Surrogate-model predictions

| crystal | theory | remark | work of separation [J/m²] |
|---|---|---|---|
| rhombohedral Ba2BiSbO6(0001)/hexagonal NaO(0001) stack | ML-predicted r2SCAN+rVV10 | - | 1.25 |
| R-3m Ca2AsI(10-14) on Pm-3m Na3OCl(100) | ML-predicted r2SCAN+rVV10 | - | 1.51 |
| orthorhombic Cr3C(010)/monoclinic TaAs2(20-1) stack | ML-predicted r2SCAN+rVV10 | - | 4.18 |
| cubic Au(110)/cubic Fe(100) stack | ML-predicted r2SCAN+rVV10 | - | 3.52 |
| P63/mmc Nb2GaC(10-10) on Im-3m Mo(110) | ML-predicted r2SCAN+rVV10 | - | 2.88 |
| tetragonal ZrH2(101)/hexagonal CuS(0001) stack | ML-predicted r2SCAN+rVV10 | - | 1.76 |
| cubic HgF2(111)/monoclinic BiO2(111) stack | ML-predicted r2SCAN+rVV10 | - | 1.26 |
| CaMoO4(112)/Pb(001) interface | ML-predicted r2SCAN+rVV10 | this method failed a lab check: a work of adhesion's change between two substrates | 0.37 |
| rhombohedral Ni3Se2(10-11)/cubic NbFeSb(100) stack | ML-predicted r2SCAN+rVV10 | this method failed a lab check: work of separation | 2.14 |
| OsO2(101)/Al(111) interface | ML-predicted r2SCAN+rVV10 | this method has passed no lab check, and failed one on pairs that react | 3.26 |
| P63/mmc Nb2GaC(10-10) on P3121 Te(10-10) | ML-predicted r2SCAN+rVV10 | this method failed a lab check: work of separation | 1.52 |
| tetragonal NbTe4(100)/tetragonal OsAl2(001) stack | ML-predicted r2SCAN+rVV10 | this method failed a lab check: work of separation | 1.1 |
| cubic ScPd3(110)/orthorhombic Pd3Te2(010) stack | ML-predicted r2SCAN+rVV10 | - | 2.76 |
| cubic YAg(110)/cubic Pt(100) stack | ML-predicted r2SCAN+rVV10 | - | 4.59 |
| cubic NdTe(100)/cubic AlSb(110) stack | ML-predicted r2SCAN+rVV10 | this method failed a lab check: work of separation | 0.78 |
| P63mc ZnO(10-10) on P63/mmc LiO(10-10) | ML-predicted r2SCAN+rVV10 | - | 0.86 |